Machine-learning estimates, not calculations

Compound; Functional; Remark; Work of separation W_sep [J m-2]
copper(II) sulfide (0001) (P63/mmc)/lithium phosphide (0001) (P63/mmc) junction; ML-estimated r2SCAN+rVV10; this method failed a lab check: work of separation; 1.29
terbium monotelluride (100) (Fm-3m)/Ru2B3(10-11) (P63/mmc) junction; ML-estimated r2SCAN+rVV10; -; 2.26
ThRh3(100) (Pm-3m)/silver(110) (Fm-3m) junction; ML-estimated r2SCAN+rVV10; -; 2.52
lanthanum oxychloride (001) covered by CuPd(110); ML-estimated r2SCAN+rVV10; this method failed a lab check: a work of adhesion's change between two substrates; 0.65
titanium monoxide (20-1) (C2/m)/platinum(111) (Fm-3m) junction; ML-estimated r2SCAN+rVV10; -; 4.25
silver(110) (Fm-3m)/bismuth orthosilicate (110) (I-43d) junction; ML-estimated r2SCAN+rVV10; this method failed a lab check: work of separation; 0.75
P-6m2 TaN(10-11) on Fm-3m Ni(100); ML-estimated r2SCAN+rVV10; -; 4.58
strontium pyrotantalate (010) (Cmcm)/lanthanum oxide (110) (Ia-3) junction; ML-estimated r2SCAN+rVV10; -; 1.59
YbIn(111) (Pm-3m)/YbPd(110) (Pm-3m) junction; ML-estimated r2SCAN+rVV10; -; 2.11
platinum silicide (101) (Pnma)/hafnium silicate (101) (I41/amd) junction; ML-estimated r2SCAN+rVV10; this method failed a lab check: work of separation; 1.14
Pm-3m PaIr3(100) on R-3m Ca2AsI(10-14); ML-estimated r2SCAN+rVV10; this method failed a lab check: work of separation; 2.07
ruthenium aluminide (100) (Pm-3m)/potassium uranate (001) (I4/mmm) junction; ML-estimated r2SCAN+rVV10; this method failed a lab check: work of separation; 0.91
P-31c Ti3O(0001) on P21/c Co2Al9(001); ML-estimated r2SCAN+rVV10; -; 4.11
hafnium carbide (100) (Fm-3m)/scandium trialuminide (100) (Pm-3m) junction; ML-estimated r2SCAN+rVV10; -; 2.33
SrIn2P2(0001) (P63/mmc)/Ca2PI(0001) (R-3m) junction; ML-estimated r2SCAN+rVV10; -; 0.56
gallium nitride (110) (F-43m)/silver indium telluride (110) (I-42d) junction; ML-estimated r2SCAN+rVV10; -; 0.95
cuprous oxide (110) (Pn-3m)/zinc tin antimonide (100) (I-42d) junction; ML-estimated r2SCAN+rVV10; -; 0.92
iron borate (10-11) (R-3c)/lead bromide (100) (Pnma) junction; ML-estimated r2SCAN+rVV10; -; 0.65
I-4 Cu2ZnSnS4(001) on Pna21 CdP2(100); ML-estimated r2SCAN+rVV10; -; 0.79
La2BiO2(101) (I4/mmm)/Cu3AsS4(010) (Pmn21) junction; ML-estimated r2SCAN+rVV10; this method failed a lab check: work of separation; 1.43
Fm-3m VH2(110) on R-3m Sr3P2O8(01-12); ML-estimated r2SCAN+rVV10; this method failed a lab check: work of separation; 1.21
scandium trialuminide (111) (Pm-3m)/niobium phosphide (101) (I41md) junction; ML-estimated r2SCAN+rVV10; -; 2.67
tungsten diphosphide (010) (Cmc21)/neodymium(0001) (P63/mmc) junction; ML-estimated r2SCAN+rVV10; -; 2.93
silver(110) (Fm-3m)/potassium arsenide (0001) (P63/mmc) junction; ML-estimated r2SCAN+rVV10; this method failed a lab check: work of separation; 0.84
Ni3Sn4(100) (C2/m)/molybdenum(110) (Im-3m) junction; ML-estimated r2SCAN+rVV10; -; 3.54
Pmn21 Ag3AsS4(010) on I4/mmm Bi2O2Se(101); ML-estimated r2SCAN+rVV10; -; 0.44
CaMg2Sb2(0001) (P-3m1)/InGaP2(001) (P-4m2) [zincblende (100)] junction; ML-estimated r2SCAN+rVV10; -; 1.08
P6/mmm YSi2(10-10) on P-6m2 ZrTe(10-10); ML-estimated r2SCAN+rVV10; -; 0.83
dinickel silicide (100) (Pnma)/YPt2(110) (Fd-3m) junction; ML-estimated r2SCAN+rVV10; -; 3.37
silver(111) (Fm-3m)/CaPdF6(11-20) (R-3) junction; ML-estimated r2SCAN+rVV10; this method failed a lab check: work of separation; 1.21
Cu3Au(111) on Y-ended YB2(11−21) (aluminium diboride structure); ML-estimated r2SCAN+rVV10; this method has passed no lab check, and failed one on pairs that react; 2.33
yttrium dihydride (111) (Fm-3m)/magnesium fluoride (110) (P42/mnm) junction; ML-estimated r2SCAN+rVV10; this method failed a lab check: work of separation; 0.64